# Values estimated by a neural network for known or invented materials (not simulated directly)

Within ML-r2SCAN meta-GGA, Sr2La6RhAg in Fm-3m is found to have an interband part of Im ε(ω) at a photon energy of 1.25 eV of 27.
V3C2Ga in P4/mmm was studied in ML-r2SCAN meta-GGA, where its interband part of Im ε(ω) at a photon energy of 1.25 eV equals 31.
TiPdAs2 in I4/mmm was studied in ML-r2SCAN meta-GGA, where its interband part of Im ε(ω) at a photon energy of 1.25 eV equals 37.
Mo3AgO in Pm-3m was studied in ML-r2SCAN meta-GGA, where its interband part of Im ε(ω) at a photon energy of 1.25 eV equals 36.